Learned estimates of DFT results for materials that may not exist (not simulated directly)

When a (100)-oriented SnBrCl surface (space group Pnma) (from the bulk band edges) is calculated with ML-HSE06, the ionization potential is 6.59 eV.

We ran ML-r2SCAN on a (102)-oriented AcMnAsO surface (space group P4/nmm) (from the bulk band edges) and found that its ionization potential is 3.64 eV.

When a (100)-oriented InS surface (space group Pbca) (from the bulk band edges) is calculated with ML-HSE06, the ionization potential is 6.91 eV.

We ran ML-HSE06 on a (110)-oriented Ba2NiMoO6 surface (space group Fm-3m) (from the bulk band edges) and found that its ionization potential is 6.98 eV.

We ran ML-r²SCAN+U on a (10-1)-oriented Mn8CrP4O21 surface (space group P2_1/c) (from the bulk band edges) and found that its ionization potential is 5.75 eV.

We ran ML-HSE06 on the (210) surface of Mg3NiO4 (space group P4/m) (from the bulk band edges) and found that its ionization potential is 5.69 eV.

We ran ML-r²SCAN+U on a (11-20)-oriented Ce(HCO2)3 surface (space group R3m) (from the bulk band edges) and found that its ionization potential is 4.83 eV.

When a (100)-oriented Nb2Pt3Se8 surface (space group Pbam) (from the bulk band edges) is calculated with ML-r2SCAN, the ionization potential is 5.35 eV.

When a (010)-oriented SrHfV2MoO11 surface (space group Cc) (from the bulk band edges) is calculated with ML-r2SCAN, the ionization potential is 8.57 eV.

When a (10-1)-oriented CsTeO2F surface (space group P2_1/c) (from the bulk band edges) is calculated with ML-HSE06, the ionization potential is 6.43 eV.

We ran ML-HSE06 on a (100)-oriented CuGaS2 surface (space group P-4m2) (from the bulk band edges) and found that its ionization potential is 5.81 eV.

When the (210) surface of Mg2Mn3Zn3S8 (space group P212121) (from the bulk band edges) is calculated with ML-r²SCAN+rVV10, the ionization potential is 6.12 eV.

When a (110)-oriented CaZrGeO5 surface (space group C2/c) (from the bulk band edges) is calculated with ML-r2SCAN, the ionization potential is 7.53 eV.

We ran ML-r²SCAN+rVV10 on a (213)-oriented Nb2Te9 surface (space group P-1) (from the bulk band edges) and found that its ionization potential is 4.68 eV.

When a (001)-oriented tetragonal DyOCl surface (from the bulk band edges) is calculated with ML-r2SCAN (remark: 4f levels left out), the ionization potential is 7.82 eV.

We ran ML-r²SCAN+U on the (112) surface of BaU2NiO7 (space group P4/mmm) (from the bulk band edges) and found that its ionization potential is 4.99 eV.

When the (100) surface of MgAlNbWN4 (space group Pmma) (from the bulk band edges) is calculated with ML-r2SCAN, the ionization potential is 3.34 eV.

When a (001)-oriented BaMo2O7 surface (space group P-1) (from the bulk band edges) is calculated with ML-HSE06, the ionization potential is 8.14 eV.

We ran ML-r²SCAN+U on a (110)-oriented K5CaNi6O12 surface (space group P1) (from the bulk band edges) and found that its ionization potential is 3.61 eV.

When the (001) surface of MnF2 (space group Pbca) (from the bulk band edges) is calculated with ML-HSE06, the ionization potential is 7.10 eV.

We ran ML-r2SCAN on the (100) surface of Y2Th2GaAg2Te9 (space group P21/m) (from the bulk band edges) and found that its ionization potential is 4.94 eV.

When a (0001)-oriented PbMoO4 surface (space group P-3m1) (from the bulk band edges) is calculated with ML-HSE06, the ionization potential is 6.97 eV.

We ran ML-HSE06 on a (110)-oriented FeV2O6 surface (space group P-1) (from the bulk band edges) and found that its ionization potential is 7.22 eV.

We ran ML-r2SCAN on the (01-15) surface of LiSbF6 (space group R-3) (from the bulk band edges) and found that its ionization potential is 11.23 eV.

When a (001)-oriented Sr2Sn surface (space group Pnma) (from the bulk band edges) is calculated with ML-HSE06, the ionization potential is 2.57 eV.

When a (11-22)-oriented BaCoRuO6 surface (space group P312) (from the bulk band edges) is calculated with ML-r²SCAN+U, the ionization potential is 5.77 eV.

When the (100) surface of MgCd3S4 (space group P-43m) (from the bulk band edges) is calculated with ML-r2SCAN, the ionization potential is 6.01 eV.

We ran ML-HSE06 on the (100) surface of Cs2Te5 (space group Cmcm) (from the bulk band edges) and found that its ionization potential is 4.44 eV.

When a (20-1)-oriented Rb2Cr2SnSe6 surface (space group C2/m) (from the bulk band edges) is calculated with ML-r²SCAN+rVV10, the ionization potential is 4.46 eV.

We ran ML-HSE06 on a (010)-oriented BaZnTe2O7 surface (space group Ama2) (from the bulk band edges) and found that its ionization potential is 6.00 eV.

When a (120)-oriented Ga2Ge2O7 surface (space group P2_1/c) (from the bulk band edges) is calculated with ML-HSE06, the ionization potential is 9.51 eV.

We ran ML-r²SCAN+rVV10 on a (201)-oriented SrBr2 surface (space group P4_2/mnm) (from the bulk band edges) and found that its ionization potential is 7.21 eV.